Machine-learning estimates, not calculations

- cubic Y<sub>2</sub>O<sub>3</sub>, complex of an interstitial vanadium atom and a Hf-on-Y substitution: ML-predicted HSE E<sub>b</sub> (positive = bound) for (Hf<sub>Y</sub>-vanadium<sub>i</sub>)<sup>2-</sup> from Hf<sub>Y</sub><sup>-</sup> + vanadium<sub>i</sub><sup>-</sup> 0.58 eV
- monoclinic ZrO<sub>2</sub>, O<sub>i</sub>–Sn<sub>Zr</sub> pair: ML-predicted HSE E<sub>b</sub> (positive = bound) for neutral pair from neutral constituents -0.01 eV
- rutile SnO<sub>2</sub>, Se<sub>O</sub>–B<sub>Sn</sub> pair: estimated HSE E<sub>b</sub> (positive = bound) for neutral pair from neutral constituents 1.99 eV
- CaF2 (Fm-3m), Cl on F's site next to Se on F's site: surrogate HSE E<sub>b</sub> (positive = bound) for (Cl<sub>F</sub>-Se<sub>F</sub>)<sup>+</sup> from Cl<sub>F</sub><sup>0</sup> + Se<sub>F</sub><sup>+</sup> 1.44 eV
- 2H-MoS<sub>2</sub> (P6<sub>3</sub>/mmc, #194), Co<sub>i</sub>–O<sub>S</sub> pair: ML-estimated HSE E<sub>b</sub> (positive = bound) for Fermi level in the middle of the gap 0.11 eV
- ZnGaInO<sub>4</sub> (P2/m, #10), N<sub>i</sub>–La<sub>In</sub> pair, compositionally ordered alloy: ML-estimated HSE E<sub>b</sub> (positive = bound) for Fermi level in the middle of the gap 0.24 eV
- hafnon (HfSiO<sub>4</sub>), S<sub>O</sub>–B<sub>Si</sub> pair: surrogate HSE E<sub>b</sub> (positive = bound) for (B<sub>Si</sub>-S<sub>O</sub>)<sup>3+</sup> from B<sub>Si</sub><sup>+</sup> + S<sub>O</sub><sup>2+</sup> 4.56 eV
- α-Ge, Si<sub>Ge</sub>–O<sub>Ge</sub> pair: estimated HSE E<sub>b</sub> (positive = bound) for (O<sub>Ge</sub>-Si<sub>Ge</sub>)<sup>2-</sup> from O<sub>Ge</sub><sup>2-</sup> + Si<sub>Ge</sub><sup>0</sup> 0.48 eV
- zincblende Si<sub>0.5</sub>Ge<sub>0.5</sub> (F-43m, #216), H<sub>i</sub>–As<sub>Ge</sub> pair, compositionally ordered alloy: surrogate HSE E<sub>b</sub> (positive = bound) for (As<sub>Ge</sub>-H<sub>i</sub>)<sup>0</sup> from As<sub>Ge</sub><sup>+</sup> + H<sub>i</sub><sup>-</sup> 0.65 eV
- zincblende GaAs (F-43m, #216), Sr<sub>Ga</sub>–B<sub>Ga</sub> pair: ML-predicted HSE E<sub>b</sub> (positive = bound) for Fermi level in the middle of the gap 0.34 eV
- MgO (Fm-3m, #225), C<sub>i</sub>–Na<sub>Mg</sub> pair: estimated HSE E<sub>b</sub> (positive = bound) for neutral pair from neutral constituents 3.9 eV
- alpha-quartz SiO<sub>2</sub> (P3<sub>2</sub>21, #154), Sc<sub>Si</sub>–Na<sub>Si</sub> pair: surrogate HSE E<sub>b</sub> (positive = bound) for (Na<sub>Si</sub>-Sc<sub>Si</sub>)<sup>+</sup> from Na<sub>Si</sub><sup>+</sup> + Sc<sub>Si</sub><sup>0</sup> 2.3 eV
- m-HfO<sub>2</sub>, Co<sub>i</sub>–V<sub>O</sub> pair: ML-predicted HSE E<sub>b</sub> (positive = bound) for (V<sub>O</sub>-Co<sub>i</sub>)<sup>3+</sup> from V<sub>O</sub><sup>2+</sup> + Co<sub>i</sub><sup>+</sup> 0.18 eV
- h-BN (P6<sub>3</sub>/mmc, #194), Si<sub>N</sub>–C<sub>N</sub> pair: estimated HSE E<sub>b</sub> (positive = bound) for (C<sub>N</sub>-Si<sub>N</sub>)<sup>+</sup> from C<sub>N</sub><sup>0</sup> + Si<sub>N</sub><sup>+</sup> 1.23 eV
- wurtzite GaN, K<sub>i</sub>–Mg<sub>Ga</sub> pair: estimated HSE E<sub>b</sub> (positive = bound) for (Mg<sub>Ga</sub>-K<sub>i</sub>)<sup>0</sup> from Mg<sub>Ga</sub><sup>-</sup> + K<sub>i</sub><sup>+</sup> 0.67 eV
- theta-Al<sub>2</sub>O<sub>3</sub>, K<sub>i</sub>–Ag<sub>Al</sub> pair: ML-estimated HSE E<sub>b</sub> (positive = bound) for (Ag<sub>Al</sub>-K<sub>i</sub>)<sup>0</sup> from Ag<sub>Al</sub><sup>-</sup> + K<sub>i</sub><sup>+</sup> 1 eV
- 4H-SiC, Ge<sub>Si</sub>–Co<sub>C</sub> pair: estimated HSE E<sub>b</sub> (positive = bound) for Fermi level at the conduction band minimum 0.06 eV
- sphalerite-type CdTe, C<sub>Te</sub>–Al<sub>Cd</sub> pair: estimated HSE E<sub>b</sub> (positive = bound) for Fermi level in the middle of the gap 0.8 eV
- wurtzite zinc(II) oxide, complex formed by B substituting for Zn and Mg substituting for Zn: surrogate HSE E<sub>b</sub> (positive = bound) for (B<sub>Zn</sub>-Mg<sub>Zn</sub>)<sup>+</sup> from B<sub>Zn</sub><sup>+</sup> + Mg<sub>Zn</sub><sup>0</sup> 0.04 eV
- ZrSiO4 (I41/amd), B on Zr's site next to P on Si's site: ML-HSE E<sub>b</sub> (positive = bound) for (B<sub>Zr</sub>-P<sub>Si</sub>)<sup>3-</sup> from B<sub>Zr</sub><sup>2-</sup> + P<sub>Si</sub><sup>-</sup> 0.76 eV
- A-type La<sub>2</sub>O<sub>3</sub>, Ti<sub>La</sub>–Te<sub>O</sub> pair: surrogate HSE E<sub>b</sub> (positive = bound) for (Te<sub>O</sub>-Ti<sub>La</sub>)<sup>-</sup> from Te<sub>O</sub><sup>0</sup> + Ti<sub>La</sub><sup>-</sup> 1.14 eV
- β-Ga2O3 (C2/m), C on O's site next to Mo on Ga's site: ML-predicted HSE E<sub>b</sub> (positive = bound) for (C<sub>O</sub>-Mo<sub>Ga</sub>)<sup>4+</sup> from C<sub>O</sub><sup>3+</sup> + Mo<sub>Ga</sub><sup>+</sup> -0.59 eV
- ceria (CeO2) (Fm-3m), Sc on Ce's site next to interstitial Be: estimated HSE E<sub>b</sub> (positive = bound) for (Sc<sub>Ce</sub>-Be<sub>i</sub>)<sup>2+</sup> from Sc<sub>Ce</sub><sup>0</sup> + Be<sub>i</sub><sup>2+</sup> 0.75 eV
- rutile GeO<sub>2</sub>, Zr<sub>Ge</sub>–F<sub>O</sub> pair: ML-HSE E<sub>b</sub> (positive = bound) for (F<sub>O</sub>-Zr<sub>Ge</sub>)<sup>+</sup> from F<sub>O</sub><sup>+</sup> + Zr<sub>Ge</sub><sup>0</sup> 0.17 eV
- wurtzite AlN, O<sub>N</sub>–In<sub>Al</sub> pair: estimated HSE E<sub>b</sub> (positive = bound) for (In<sub>Al</sub>-O<sub>N</sub>)<sup>+</sup> from In<sub>Al</sub><sup>0</sup> + O<sub>N</sub><sup>+</sup> 0.15 eV
- rhombohedral LaAlO3 (R-3c), C on Al's site next to interstitial vanadium (V, which isn't a vacancy): ML-predicted HSE E<sub>b</sub> (positive = bound) for Fermi level at the valence band maximum 0.1 eV
- zincblende ZnS, In<sub>Zn</sub>–Cl<sub>S</sub> pair: ML-HSE E<sub>b</sub> (positive = bound) for Fermi level at the valence band maximum -0.51 eV
- diamond cubic Si (Fd-3m), Au on Si's site next to O on Si's site: ML-HSE E<sub>b</sub> (positive = bound) for neutral pair from neutral constituents 2.1 eV
- rutile TiO<sub>2</sub> (P4<sub>2</sub>/mnm, #136), W<sub>Ti</sub>–Ge<sub>Ti</sub> pair: ML-predicted HSE E<sub>b</sub> (positive = bound) for (Ge<sub>Ti</sub>-W<sub>Ti</sub>)<sup>0</sup> from Ge<sub>Ti</sub><sup>0</sup> + W<sub>Ti</sub><sup>0</sup> -0.03 eV
- Si2N2O (Cmc21), S on N's site next to a vacancy of Si: ML-predicted HSE E<sub>b</sub> (positive = bound) for (S<sub>N</sub>-V<sub>Si</sub>)<sup>2-</sup> from S<sub>N</sub><sup>+</sup> + V<sub>Si</sub><sup>3-</sup> 4.49 eV